Wherever a method is named below, the value is a machine-learned estimate of what it would give, not a calculation or measurement. Some random noise has been added.

The estimated r2SCAN+rVV10 number for the interfacial work of separation (both surfaces relaxed, impurity retained by the one that binds it more strongly) of Au (111)/NbSi2 (11-21) with a sheet density of 2.6e14 S atoms per cm² between film and substrate (remark: this method has passed no lab check, and failed one on pairs that react) is about 1.4 J m-2.
Within estimated r2SCAN, the work of separation (relaxed separated slabs minus the joined interface, per unit area, with the impurity on its preferred side) for the interface between TiAl (101) and Ti-terminated Ti5Si3 (10-11) containing 1.1e15 Si atoms per square centimetre (remark: not checked against measurements) comes to 3.16 J m-2.
Estimated r2SCAN+rVV10 predicts the relaxed work of separation (cost per unit area of detaching the film, with the impurity on the more favourable face) for an overlayer of K (110) on TiC (110) with an amount of O equivalent to 1.83 ML at the buried interface (remark: this method has passed no lab check, and failed one on pairs that react) to be about 2.1 J m-2.
Within the estimated r2SCAN+rVV10 approximation, the relaxed separation work (lower of the values for leaving the impurity on the film or on the substrate) for the CoAl (110)/WSi-terminated W5Si3 (110) boundary decorated with H at an areal density of 2.2 nm^-2 (remark: this method has passed no lab check, and failed one on pairs that react) takes the value 4.0 J m-2.
For the Os (0001)/CaF2 (111) interface with H at an areal density of 4.5 nm^-2 (remark: not checked against measurements), estimated r2SCAN gives the relaxed film-substrate work of separation as 0.38 J m-2.
The estimated r2SCAN functional places the work of separation for an interface holding N at a coverage of 0.83 ML between W (110) and LaAlO3 (11-20) (remark: not checked against measurements) at about 0.8 J m-2.
Our estimated r2SCAN estimate of the relaxed separation work for Pt (111) on La2O3 (0001) with 5.3 atoms/nm² of N trapped beneath the film (remark: not checked against measurements) is 0.8 J m-2.
Based on estimated r2SCAN+rVV10, the separation energy per unit area (after relaxation, impurity kept on the side that minimizes the energy) for an overlayer of W (110) on CaO (110) with S at an areal density of 12.4 nm^-2 at the buried interface (remark: this method failed a lab check: a work of adhesion's change between two substrates) is estimated at about 0.8 J m-2.
The impurity-modified work of separation obtained with estimated r2SCAN for Ru (0001) in contact with LiAlO2 (100) across an interface containing Si at an areal density of 13.5 nm^-2 (remark: not checked against measurements) is about 0.3 J m-2.
Within estimated r2SCAN, the impurity-modified work of separation for Sn (100) on AlF3 (01-12) with 5.2 atoms of F per square nanometre where the two meet (remark: not checked against measurements) comes to 1.0 J m-2.
We consider the Au (111)/Ti-terminated PbTiO3 (100) junction incorporating an amount of S equivalent to 0.11 ML (remark: not checked against measurements), for which the estimated r2SCAN separation energy per unit area (after relaxation, impurity kept on the side that minimizes the energy) is 0.1 J m-2.
The work of separation for Mg (0001) on YF3 (010) with C at a dose of 6.3e14 cm^-2 trapped beneath the film (remark: this method failed a lab check: a work of adhesion's change between two substrates), according to estimated r2SCAN+rVV10, is 0.3 J m-2.
